Machine-learning estimates for materials that may not exist (not calculations).

According to ML-r²SCAN, CaWSiN4 (Pca21) has an ε_elec from r2SCAN of 5.00.

At the ML-HSE06 level, O5Pb3S (Cmc2_1, No. 36) shows an ion-clamped dielectric constant of 4.47.